Estimated by a model fitted to DFT

surrogate r2SCAN+rVV10 predicts that cubic RuAl(100) covered by cubic LaSb(100) has a work of separation of 3.31 J m-2.

surrogate r2SCAN+rVV10 gives rhombohedral BaTiO3(11-20) covered by rock-salt NiO(100) a work of separation of 1.04 J m-2.

surrogate r2SCAN+rVV10 gives P4/mbm Ta3B2(110) on R-3c IrF3(0001) (remark: this method failed a lab check: work of separation) a work of separation of 5.49 J m-2.

surrogate r2SCAN+rVV10 gives tetragonal ZnGeP2(110) covered by monoclinic Cu2SiSe3(010) a work of separation of 1.63 J m-2.

surrogate r2SCAN+rVV10 predicts that a Ca(111) coating on litharge-structured SnO(001) (remark: this method failed a lab check: a work of adhesion's change between two substrates) has a work of separation of 0.61 J m-2.

surrogate r2SCAN+rVV10 predicts that fcc Ag(100) covered by tetragonal MnPd(101) has a work of separation of 2.36 J m-2.

surrogate r2SCAN+rVV10 predicts that ferroelectric orthorhombic HfO2(100) covered by scheelite-type CaZnF4(001) has a work of separation of 2.35 J m-2.

surrogate r2SCAN+rVV10 gives L12 Ni3Si(111) covered by bcc Cs(110) a work of separation of 1.17 J m-2.

surrogate r2SCAN+rVV10 predicts that monoclinic NbTe2(20-1) covered by hexagonal TaB2(0001) has a work of separation of 1.96 J m-2.

surrogate r2SCAN+rVV10 gives rhombohedral CuAlO2(01-12) covered by tetragonal Mn2Au(110) (remark: this method failed a lab check: work of separation) a work of separation of 1.03 J m-2.

surrogate r2SCAN+rVV10 predicts that cubic CuCl(110) covered by hexagonal TaB2(10-12) (remark: this method failed a lab check: work of separation) has a work of separation of 2.03 J m-2.

surrogate r2SCAN+rVV10 gives β-Ag2MoO4(111) covered by trigonal SiTe2(0001) (remark: this method failed a lab check: work of separation) a work of separation of 0.51 J m-2.

surrogate r2SCAN+rVV10 predicts that Pm-3n V3Sn(111) on I41/amd YPO4(100) (remark: this method failed a lab check: work of separation) has a work of separation of 1.32 J m-2.

surrogate r2SCAN+rVV10 predicts that tetragonal SnO2(101) covered by hexagonal SrAg5(0001) (remark: this method failed a lab check: work of separation) has a work of separation of 2.12 J m-2.

surrogate r2SCAN+rVV10 gives hexagonal TaSi2(10-10) covered by CsCl-type PrHg(111) a work of separation of 2.71 J m-2.

surrogate r2SCAN+rVV10 predicts that cubic Si(100) covered by rhombohedral Bi(0001) (remark: this method failed a lab check: work of separation) has a work of separation of 0.9 J m-2.

surrogate r2SCAN+rVV10 gives orthorhombic PbZrO3(001) covered by cubic ScAl3(100) (remark: this method failed a lab check: work of separation) a work of separation of 1.81 J m-2.

surrogate r2SCAN+rVV10 gives monoclinic TaAs2(20-1) covered by cubic Co2MnGa(110) a work of separation of 2.77 J m-2.

surrogate r2SCAN+rVV10 gives cubic LaPt2(110) covered by MAX-phase Ti2GaN(0001) a work of separation of 4.04 J m-2.

surrogate r2SCAN+rVV10 predicts that rhombohedral LaAlO3(01-12) covered by hexagonal Ti5Si3(10-10) (remark: this method failed a lab check: work of separation) has a work of separation of 1.97 J m-2.

surrogate r2SCAN+rVV10 predicts that CaCu5-type YCo5(10-10) covered by hcp Tl(0001) has a work of separation of 2.37 J m-2.

surrogate r2SCAN+rVV10 gives rhombohedral MgCN2(11-20) covered by trigonal SiTe2(0001) (remark: this method failed a lab check: work of separation) a work of separation of 0.27 J m-2.

surrogate r2SCAN+rVV10 predicts that a Co(0001) coating on Si3N4(10−10) (β-silicon nitride type) (remark: this method failed its lab check) has a work of separation of 2.56 J m-2.

surrogate r2SCAN+rVV10 predicts that defect chalcopyrite ZnIn2Te4(100) covered by hcp Lu(10-11) (remark: this method failed a lab check: work of separation) has a work of separation of 1.93 J m-2.